Estimates, from a fitted model

For each compound: ML-estimated bandgap [eV]; ML-estimated Debye characteristic temperature [K]; ML-estimated volume per atom V₀ [Å³/atom]; ML-estimated dielectric constant
Tl2Pt0.98Co0.02Cl6 is 2.00 130 26.0 8.3
ClHg2N is 2.21 140 22.0 13.5
KSmSiS4 is 3.44 240 25.0 10.9
Ge₂Sb₂Te₄S₀.₁Se₀.₉ is 0.61 190 28.6 113
K₄Ga₆Fe₃Te₁₄ is 0.92 160 31.8 11.7
Sr0.21Ca1.79ZnN2 is 1.78 430 16.65 13.7
Nd3Mo(HO2)3 is 1.81 360 12.19 16.7
Mg₂TaN₃ is 2.44 540 10.61 49.3
Gd₂FeMnO₆ is 1.25 430 11.63 21.5
PrEu3TlGa6Se14 is 2.08 200 26.6 12.7
Ba2Na0.3Li0.7TcO6 is 2.00 350 13.74 19.3
KTa₃CaO₉ is 4.14 420 13.72 40.2
As5Ba4GeLa is 0.64 220 31.4 19.7
LiAg₃TiS₄ is 2.07 210 21.7 7.6
Nd1.6Tb0.4Ir2O7 is 0.14 390 12.52 16.1
BaCu₂LaS₄ is 2.22 290 22.3 14.5
Sn₀.₄₃Ca₀.₅₇S is 1.68 290 24.2 25.4
FeAg₂AsS₄ is 1.54 230 21.3 11.4
NaGdMgTe₃ is 2.22 190 30.8 14.8
Ca₀.₉₃Sb₀.₀₇O₂ is 3.82 460 12.95 10.5
As₀.₄₁Ga₀.₅₉In₀.₂P₀.₈ is 1.34 320 21.3 15.2
SrLa₂Co₂O₆ is 2.09 390 13.45 25.8
Rb₂Hg₃Te₄ is 1.59 120 35.5 14.1
SnZr₀.₄₃Ti₀.₅₇Se₃ is 0.72 200 24.7 51